Machine-learning estimates, not calculations

[estimated r2SCAN+rVV10] Sc(0001) bonded to Mo₂C(101) (ζ-Fe2N structure) (remark: this method has passed no lab check, and failed one on pairs that react): ideal work of separation = 4.28 J/m^2
[estimated r2SCAN+rVV10] Fm-3m Co2MnGe(100) on Fm-3m NaF(100) (remark: this method failed a lab check: work of separation): ideal work of separation = 0.61 J/m^2
[estimated r2SCAN+rVV10] orthorhombic Cs₂P₃(111) on tetragonal BaS₃(101): ideal work of separation = 0.44 J/m^2
[estimated r2SCAN+rVV10] P63/mmc V2AlC(0001) on Pm-3m SmRh(111): ideal work of separation = 3.95 J/m^2
[estimated r2SCAN+rVV10] Pm-3m RuAl(111) on R-3m Bi2Te2Se(0001) (remark: this method failed a lab check: work of separation): ideal work of separation = 2.52 J/m^2
[estimated r2SCAN+rVV10] AgMg(110) bonded to LiGaO₂(010) (β-NaFeO2 structure) (remark: this method failed a lab check: a work of adhesion's change between two substrates): ideal work of separation = 1.36 J/m^2
[estimated r2SCAN+rVV10] hexagonal Zn(0001) on tetragonal Pd₄Se(001): ideal work of separation = 3.32 J/m^2
[estimated r2SCAN+rVV10] trigonal PtSe₂(0001) on trigonal SrMg₂N₂(0001) (remark: this method failed a lab check: work of separation): ideal work of separation = 0.81 J/m^2
[estimated r2SCAN+rVV10] β-Co(111) on cubic TiRu(100): ideal work of separation = 4.76 J/m^2
[estimated r2SCAN+rVV10] Im-3m V(100) on Pna21 BiInO3(110) (remark: this method failed a lab check: work of separation): ideal work of separation = 3.04 J/m^2
[estimated r2SCAN+rVV10] monoclinic Ta₂Se₃(10-1) on cubic V₃Ge(110): ideal work of separation = 2.45 J/m^2
[estimated r2SCAN+rVV10] cubic MgPd(111) on CrSi2-type NbGe₂(0001): ideal work of separation = 2.93 J/m^2